{"compound": "amorphous La0.45Hf0.4Ta0.15O0.812N0.692", "method": "ML-r²SCAN with HSE06's shift", "remark": "a learned potential made the glass; this method failed a lab check", "predicted Tauc gap [eV]": 3.24}
{"compound": "amorphous (SiO2)0.862(Al2O3)0.064(GeO2)0.074", "method": "ML-r²SCAN with HSE06's shift", "remark": "a learned potential made the glass; this method failed a lab check", "predicted Tauc gap [eV]": 6.26}